Learned estimates of DFT results for materials that may not exist

ML-r2SCAN, quasi-harmonic to first order run on TaTiC2 (space group R-3m) finished: average linear CTE at room temperature (r2SCAN) = 6 ppm/K
ML-DD-r2SCANH with spin-orbit coupling run on Ir2HgS4 (space group Fd-3m) finished: estimated electronic band gap = 1.5 eV
ML-r2SCAN+rVV10 run on CsTl2Al3Te2Se4 (space group I4/mcm), (110) surface finished: ionization potential = 4.1 eV
ML-r2SCAN with HSE06's shift run on a-SiGaON (33.5 at.% Si, 1 at.% Ga, 59.6 at.% O and 5.9 at.% N) (remark: a learned potential made the glass; this method failed a lab check) finished: estimated optical band gap (Tauc) = 6.3 eV
ML-RPBE run on BIr2Sn2Ge2 (space group R-3m), (0001) face finished: COOH adsorption energy (RPBE) = 0.0 eV
ML-DD-RSH-CAM run on CdAg2O4 (space group I41/a), H interstitial (H_i) (remark: further charges may be stable) finished: (1+/0) CTL above the VBM = 2.0 eV
ML-HSE run on chalcopyrite magnesium germanium diphosphide, (111) face, from the bulk band edges finished: ionization potential = 5.3 eV
ML-r²SCAN run on K2LaVNO6 (space group R3m), (10-17) surface, from the bulk band edges finished: ionization potential = 3.9 eV
ML-r2SCAN+rVV10 run on amorphous tellurium zirconium bismuth oxide (Zr/(Te+Zr+Bi) = 0.16, Bi/(Te+Zr+Bi) = 0.11) (remark: a learned potential made the glass) finished: density = 5.7 g cm⁻³
ML-r²SCAN run on Fe4YCsSbTe7 (space group P-1) finished: bulk modulus B_0 = 20 GPa
ML-r2SCAN+U run on Co2Rb6O7 (space group Ccce) (remark: without LO-TO splitting) finished: highest-frequency Γ mode without LO–TO splitting = 726 cm⁻¹
ML-r2SCAN+rVV10 run on a-In–Sb–Se (16 at.% In, 16 at.% Sb and 68 at.% Se) (remark: a learned potential made the glass) finished: modulus of elasticity = 23 GPa
ML-r²SCAN run on Mn3Co3GeW4 (space group Immm), W_Mn–Mn_W double antisite, charge: 0 finished: close anti-site pair energy = 0.1 eV
an ML model of the study of adsorption in HSE06+D4 (starting from r2SCAN+rVV10's structures) run on SnRh6SbTe (space group I4mm), (001) face finished: HSE06-D4 E_ad of O = 1.3 eV
ML-r²SCAN run on C9H10N2S2 (space group P-1) finished: estimated electronic band gap = 2.6 eV
ML-r²SCAN run on Mo21FeNbBeHf3 (space group P63/mmc) finished: estimated electronic band gap = 0.0 eV
ML-r2SCAN+rVV10 run on amorphous Cr68H32 at 3.189 g/cm³ (remark: a learned potential made the glass) finished: per-atom formation energy = 0.4 eV per atom
ML-r2SCAN, quasi-harmonic to first order run on SnTi3C (space group Cmcm) finished: average linear CTE at room temperature (r2SCAN) = 8 ppm/K
ML-r2SCAN+rVV10 run on Pd(111) coating on Re-terminated ReB2(0001) (rhenium diboride type) (remark: this method failed a lab check) finished: separation work = 5.0 J/m²
ML-r2SCAN+rVV10 run on Al2TlAs3 (space group Cc), (110) face finished: ionization potential = 5.3 eV
ML-HSE06, on the structure from r2SCANh run on CuTa2KSi3O12 (space group C2/m) finished: ε_∞ (HSE06) = 3.0
ML-r²SCAN run on ZrTh2Ca3N6 (space group C2/m), (110) face finished: ionization potential = 2.9 eV
ML-r²SCAN run on ScNi4P2 (space group P42/mnm), (211) surface finished: WF = 4.5 eV
ML-r²SCAN run on Rh2BaAs4 (space group Immm) finished: intraband plasma frequency = 2.9 eV
ML-r2SCAN+D3 run on a-Ge–Si–Te–Se (21 at.% Ge, 5 at.% Si, 31 at.% Te and 43 at.% Se) (remark: a learned potential made the glass) finished: ΔE_form = -0.1 eV per atom
ML-HSE06 + SOC run on InPSb (Sb content 43.75%)/AlAsSb (Sb content 87.5%) heterojunction, (001) orientation, at the in-plane lattice constant of In0.125Al0.875Sb (remark: this method failed a lab check) finished: barrier height for electrons going from the first layer to the second layer = 0.9 eV
ML-r2SCAN+U run on AuCaO2 (space group R-3m) finished: estimated electronic band gap = 0.5 eV
ML-r2SCAN+rVV10 run on K3CrCo2Ge3Au9S16 (space group P-1) finished: hole eff. mass = 4 m₀
ML-r2SCAN+rVV10 with HSE06 band edges run on NbP(001) [I41md]/SrAu2O4(112) [I41/a] stack (remark: this method failed a lab check) finished: E_c − E_F at the interface = 1.2 eV
ML-HSE06 + SOC run on In0.375Ga0.625As/Al0.5Ga0.5As on GaAs(110) (remark: this method failed a lab check) finished: barrier height for electrons going from the first layer to the second layer = 0.6 eV
ML-r²SCAN run on Zn3Zr3N (space group Fd-3m) finished: bulk modulus B_0 = 140 GPa
ML-r2SCAN+rVV10 with HSE06 band edges run on monolayer h-BN on Ti(10-10) (remark: this method failed a lab check) finished: E_c − E_F at the interface = 1.8 eV